compound & symmetry & system & theory & remark & result \\
\hline
BiPdScSe$_{3}$ & P2$_{1}$ & - & ML-r²SCAN+rVV10 & - & electron band mass 0.60 mₑ \\
MnGaN$_{2}$ & I-42d & - & ML-r2SCAN meta-GGA & - & predicted bandgap energy 0.00 eV \\
Y3Ni2Co3 & Cmcm & - & ML-r2SCAN meta-GGA & - & predicted bandgap energy 0.00 eV \\
Si$_{0.6}$Hf$_{0.4}$O$_{1.31}$N$_{0.46}$ glass & - & - & ML-r²SCAN+rVV10 & a learned potential made the glass & formation energy E$_{f}$ -2.68 eV/atom \\
amorphous Ti75Hf25 oxide & - & - & ML-r²SCAN+rVV10 & a learned potential made the glass & elastic modulus 131 GPa \\
BaZnSi4O10 & P4/ncc & Ba migration by the vacancy mechanism, charge: 2, path: the easiest & ML-r²SCAN on a learned potential's paths & - & migration energy 2.07 eV \\
AlSb$_{4}$F$_{13}$ & I-4 & - & ML-r2SCAN meta-GGA & - & electron band mass 1.91 mₑ \\
As$_{13}$Sb$_{20}$Si$_{11}$Se$_{45}$Te$_{11}$ glass & - & - & ML-r²SCAN+D3 & a learned potential made the glass & predicted E$_{g}$ excluding tail states 1.59 eV \\